# Properties predicted by machine learning for real and hypothetical materials (not simulated directly)

1. a-HfSiO₄/crystalline AlZnN₂ interface, with 2 O/nm² at the interface: ML-DFT-r2SCAN (remark: a learned potential made the glass; this method failed a lab check) effective work function of the metal on the dielectric 4.37 eV
2. a-HfO₂/crystalline TiV interface: ML-DFT-r2SCAN (remark: a learned potential made the glass; this method failed a lab check) effective work function of the metal on the dielectric 3.64 eV
3. a-ZrO₂/crystalline Ta₃MoN₄ interface: ML-DFT-r2SCAN (remark: a learned potential made the glass; this method failed a lab check) effective work function of the metal on the dielectric 4.44 eV
4. a-HfSiO₄/crystalline Ni₃Pt interface: ML-DFT-r2SCAN (remark: a learned potential made the glass; this method failed a lab check) effective work function of the metal on the dielectric 5.04 eV
5. a-HfSiO₄/MgZn interface: ML-DFT-r2SCAN (remark: a learned potential made the glass; this method failed a lab check) effective work function of the metal on the dielectric 3.69 eV
6. a-Al₂O₃/Mg₃Pt interface: ML-DFT-r2SCAN (remark: a learned potential made the glass; this method failed a lab check) effective work function of the metal on the dielectric 3.40 eV
7. a-HfO₂/largely disordered HfPt interface, with 7 O/nm² at the interface: ML-DFT-r2SCAN (remark: a learned potential made the glass; this method failed a lab check) effective work function of the metal on the dielectric 3.91 eV
8. TaN on amorphous SiO2: ML-DFT-r2SCAN (remark: a learned potential made the glass; this method failed a lab check) effective work function of the metal on the dielectric 3.96 eV